Approximate values from a learned model for real and hypothetical materials (not simulated directly):

Fm-3m Au(111)/I-4 Ti3Ge(110) stack by ML-r²SCAN+rVV10 (remark: this method failed a lab check) → work of separation (WoS) 3.20 J m-2
Pnnm OsAs2(101) on P42/mnm SnO2(110), fit 3 by ML-r²SCAN+rVV10 (remark: this method failed a lab check) → work of separation (WoS) 1.44 J m-2
Fd-3m Si(100)/I-4 Ni3P(110) stack by ML-r²SCAN+rVV10 (remark: this method failed a lab check) → work of separation (WoS) 2.57 J m-2
Pm-3n V3Sb(110)/R-3m SnSb2Te4(0001) stack by ML-r²SCAN+rVV10 (remark: this method failed a lab check) → work of separation (WoS) 3.13 J m-2
Fm-3m TaN(100)/Pm-3m LaMg(110) stack by ML-r²SCAN+rVV10 (remark: this method failed a lab check) → work of separation (WoS) 2.18 J m-2
Fm-3m Pt(100) on I-42d CuGaSe2(110) by ML-r²SCAN+rVV10 (remark: this method failed a lab check) → work of separation (WoS) 2.31 J m-2
R-3m HgIn(01-12)/Pbam PbZrO3(001) stack by ML-r²SCAN+rVV10 (remark: this method failed a lab check) → work of separation (WoS) 0.75 J m-2
P4_2/mnm TaO2(100)/R-3c TeO3(01-12) stack by ML-r²SCAN+rVV10 (remark: this method failed a lab check) → work of separation (WoS) 4.44 J m-2
Fm-3m TaC(100)/Fm-3m NaCl(100) stack by ML-r²SCAN+rVV10 (remark: this method failed a lab check) → work of separation (WoS) 0.43 J m-2
Pbcn Mo2C(010)/I-42d CuInSe2(110) stack by ML-r²SCAN+rVV10 (remark: this method failed a lab check) → work of separation (WoS) 2.23 J m-2
Fm-3m Cu(111) on Pm-3m NdCd(110) by ML-r²SCAN+rVV10 (remark: this method failed a lab check) → work of separation (WoS) 2.59 J m-2
Im-3m Cs(110)/Pm-3m YMg(100) stack by ML-r²SCAN+rVV10 (remark: this method failed a lab check) → work of separation (WoS) 0.52 J m-2
Cmce Ga(111)/P2/c ScTaO4(110) stack by ML-r²SCAN+rVV10 (remark: this method failed a lab check) → work of separation (WoS) 0.73 J m-2
P63/mcm Zr5Al3C(10-10) on P63/mcm Zr5Si3(0001) by ML-r²SCAN+rVV10 (remark: this method failed a lab check) → work of separation (WoS) 3.31 J m-2
Pnma LaYO3(110)/C2/m CoGe(001) stack by ML-r²SCAN+rVV10 (remark: this method failed a lab check) → work of separation (WoS) 1.89 J m-2
P2_13 OsSi(100)/Ia-3 Sc2O3(100) stack by ML-r²SCAN+rVV10 (remark: this method failed a lab check) → work of separation (WoS) 1.89 J m-2